Machine-learning estimates, not calculations

I41/amd WB(112) on R-3m RbLaS2(10-14) was studied in ML-estimated r²SCAN+rVV10 (remark: this method failed a lab check: work of separation), where its work of separation equals 1.23 J/m². Within ML-estimated r²SCAN+rVV10, Pm-3m RuAl(110) on P6/mmm AlB2(10-12) is found to have a work of separation of 3.88 J/m². a K (110) coating on Ga2O3 (010) (β-gallia type) was studied in ML-estimated r²SCAN+rVV10 (remark: this method failed a lab check: a work of adhesion's change between two substrates), where its work of separation equals 1.5 J/m². an Au (001) coating on ruthenium diboride-type RuB2 (210) was studied in ML-estimated r²SCAN+rVV10 (remark: this method has passed no lab check, and failed one on pairs that react), where its work of separation equals 2.74 J/m². β-W (111) grown on hexagonal Cr2AlC (0001) was studied in ML-estimated r²SCAN+rVV10, where its work of separation equals 5.53 J/m². Al3Sc(111) on NbN(110) (rock salt structure) was studied in ML-estimated r²SCAN+rVV10 (remark: this method has passed no lab check, and failed one on pairs that react), where its work of separation equals 3.09 J/m². Within ML-estimated r²SCAN+rVV10, WC-type MoP (10-10) grown on tetragonal Ta2Se (001) is found to have a work of separation of 0.59 J/m². P63/mmc Ru(0001) on Pm-3m TmTl(100) was studied in ML-estimated r²SCAN+rVV10, where its work of separation equals 3.79 J/m². Within ML-estimated r²SCAN+rVV10, cubic ErAuSn (110) grown on rock-salt NaI (100) is found to have a work of separation of 0.6 J/m². Within ML-estimated r²SCAN+rVV10, cubic SrTl (100) grown on monoclinic Sc2Si2O7 (010) (remark: this method failed a lab check: work of separation) is found to have a work of separation of 1.23 J/m². Fd-3m SrPd2(100) on R-3m Bi(0001) was studied in ML-estimated r²SCAN+rVV10, where its work of separation equals 1.4 J/m². Within ML-estimated r²SCAN+rVV10, a Mo (110) coating on scheelite-type PbWO4 (001) (remark: this method failed a lab check: a work of adhesion's change between two substrates) is found to have a work of separation of 1.43 J/m². orthorhombic Pb2OClF (001) grown on tetragonal Cu2ZnGeSe4 (101) was studied in ML-estimated r²SCAN+rVV10, where its work of separation equals 0.84 J/m². Within ML-estimated r²SCAN+rVV10, B20 PdGa (100) grown on trigonal Pr2O2S (0001) (remark: this method failed a lab check: work of separation) is found to have a work of separation of 0.97 J/m². Pm-3m CoGa(110) on P4/mbm YB4(110) was studied in ML-estimated r²SCAN+rVV10, where its work of separation equals 3.29 J/m². Within ML-estimated r²SCAN+rVV10, bcc Ta (110) grown on tetragonal CdZnTe2 (100) [zincblende (110)] (remark: this method failed a lab check: work of separation) is found to have a work of separation of 1.93 J/m².